Estimated by a model fitted to DFT

estimated HSE gives La on the Al site adjacent to interstitial K (La_Al–K_i) in alpha-Al2O3 (remark: shallow levels aren't counted) a transition level ε(1+/1−) measured down from the CBM of 0.59 eV. ML-HSE predicts that C on the Si site adjacent to interstitial N (C_Si–N_i) in zinc-blende SiGe in F-43m (an ordered alloy) has a binding energy E_b for Fermi level at the valence band maximum (isolated defects minus complex) of 0.84 eV. estimated r²SCAN predicts that Co_i migration in wurtzite ZnO in P63mc (charge state 0) has a migration barrier of 0.48 eV. estimated HSE predicts that Be on the Ga site adjacent to Mo on the Ga site (Be_Ga–Mo_Ga) in wurtzite GaN in P63mc has a binding energy E_b for Be_Ga[1−] + Mo_Ga[1+] -> (Be_Ga–Mo_Ga)[0] (isolated defects minus complex) of 0.58 eV. ML-predicted HSE predicts that Nb on the Zr site adjacent to W on the Zr site (Nb_Zr–W_Zr) in m-ZrO2 has a binding energy E_b for Fermi level at the host's own trapped hole's level (isolated defects minus complex) of -0.14 eV. surrogate HSE predicts that a substitutional Ge impurity adjacent to interstitial Mn (Ge_Si–Mn_i) in diamond cubic Si in Fd-3m (remark: shallow levels aren't counted) has a transition level ε(2+/1+) measured from the VBM of 0.34 eV. surrogate HSE predicts that Te on the N site adjacent to a N vacancy (Te_N–V_N) in 2H-AlN (remark: shallow levels aren't counted) has a transition level ε(3+/2+) measured from the VBM of 0.51 eV. surrogate HSE gives C on the La site adjacent to Se on the O site (C_La–Se_O) in hexagonal La2O3 a binding energy E_b for C_La[4−] + Se_O[0] -> (C_La–Se_O)[4−] (isolated defects minus complex) of 1.74 eV. estimated r²SCAN gives the vanadium–vacancy pair moving on the Si sublattice in 4H-SiC in P63mc (charge state 0) a migration barrier of 5.08 eV. ML-estimated HSE predicts that In on Mg's site next to In on Mg's site in MgO in Fm-3m has a binding energy E_b for In_Mg[0] + In_Mg[1+] -> (In_Mg–In_Mg)[1+] (isolated defects minus complex) of 0.01 eV. ML-HSE predicts that interstitial Li adjacent to interstitial N (Li_i–N_i) in monoclinic HfO2 in P21/c has a binding energy E_b for Li_i[1+] + N_i[3−] -> (Li_i–N_i)[2−] (isolated defects minus complex) of 1.29 eV. ML-predicted HSE gives a substitutional S impurity adjacent to interstitial Na (S_C–Na_i) in C in Fd-3m (remark: shallow levels aren't counted) a transition level ε(3+/2+) measured from the VBM of 0.88 eV. ML-estimated HSE gives S on the O site adjacent to an O vacancy (S_O–V_O) in rutile TiO2 in P42/mnm (remark: shallow levels aren't counted) a transition level ε(2+/0) measured from the VBM of 3.29 eV. surrogate HSE predicts that Li on the Ga site adjacent to Ta on the Zn site (Li_Ga–Ta_Zn) in InGaZnO4 in P2/m (an ordered alloy) (remark: shallow levels aren't counted) has a transition level ε(2+/1+) measured from the VBM of 0.21 eV. estimated HSE predicts that the Cl–vacancy pair moving on the O sublattice in wurtzite BeO in P63mc (charge state +1) has a migration barrier of 5.75 eV. ML-r²SCAN predicts that Pt migration by the interstitial mechanism in Si2N2O in Cmc21 (orthorhombic, charge +2) has a migration barrier of 0.93 eV. surrogate HSE gives Ag on the In site adjacent to P on the In site (Ag_In–P_In) in c-In2O3 a binding energy E_b for Ag_In[0] + P_In[2+] -> (Ag_In–P_In)[2+] (isolated defects minus complex) of 0.88 eV. estimated HSE predicts that In on the Mo site adjacent to Ta on the Mo site (In_Mo–Ta_Mo) in 2H-MoS2 in P63/mmc has a binding energy E_b for neutral pair from neutral constituents (isolated defects minus complex) of -0.13 eV. surrogate HSE predicts that Y on Ge's site next to interstitial F in alpha-quartz GeO2 in P3121 has a binding energy E_b for Y_Ge[1+] + F_i[1+] -> (Y_Ge–F_i)[2+] (isolated defects minus complex) of 1.06 eV. surrogate HSE gives Cu on the Sn site adjacent to Na on the Sn site (Cu_Sn–Na_Sn) in tetragonal SnO (remark: shallow levels aren't counted) a transition level ε(1−/2−) measured from the VBM of 0.51 eV. surrogate HSE predicts that a hafnium–silicon divacancy (V_Hf–V_Si) in HfSiO4 in I41/amd has a binding energy E_b for V_Hf[4−] + V_Si[1−] -> (V_Hf–V_Si)[5−] (isolated defects minus complex) of -0.29 eV. ML-HSE gives Ta on the Zr site adjacent to interstitial Fe (Ta_Zr–Fe_i) in HfZrO4 in Pc (an ordered alloy) a binding energy E_b for Ta_Zr[1+] + Fe_i[3+] -> (Ta_Zr–Fe_i)[4+] (isolated defects minus complex) of -0.35 eV. ML-estimated HSE gives Br on the O site adjacent to Ca on the Sn site (Br_O–Ca_Sn) in rutile SnO2 a binding energy E_b for Br_O[1+] + Ca_Sn[2−] -> (Br_O–Ca_Sn)[1−] (isolated defects minus complex) of 1.38 eV. ML-estimated HSE predicts that Ag on the Sr site adjacent to Zn on the Ti site (Ag_Sr–Zn_Ti) in tetragonal SrTiO3 in I4/mcm has a binding energy E_b for neutral pair from neutral constituents (isolated defects minus complex) of 0.42 eV. ML-predicted HSE gives Hf on the Al site adjacent to Te on the As site (Hf_Al–Te_As) in B3 AlAs a binding energy E_b for Hf_Al[0] + Te_As[1+] -> (Hf_Al–Te_As)[1+] (isolated defects minus complex) of 0.19 eV. ML-HSE predicts that F on the O site adjacent to interstitial Li (F_O–Li_i) in bixbyite Y2O3 (remark: shallow levels aren't counted) has a transition level ε(2+/0) measured from the VBM of 4.62 eV. ML-estimated r²SCAN predicts that the Sc–vacancy pair moving on the Zn sublattice in zinc-blende ZnTe in F-43m (charge state -1) has a migration barrier of 1.32 eV. ML-predicted HSE predicts that Ge on La's site next to interstitial N in rhombohedral LaAlO3 in R-3c (remark: shallow levels aren't counted) has a transition level ε(2−/3−) measured from the VBM of 5.28 eV. surrogate HSE predicts that Nb on the W site adjacent to Se on the S site (Nb_W–Se_S) in 2H-WS2 has a binding energy E_b for Fermi level at the valence band maximum (isolated defects minus complex) of -0.06 eV. estimated HSE gives a substitutional Cl impurity adjacent to a substitutional Sb impurity (Cl_Ge–Sb_Ge) in diamond-cubic Ge (remark: shallow levels aren't counted) a transition level ε(2+/1+) measured from the VBM of 0.37 eV.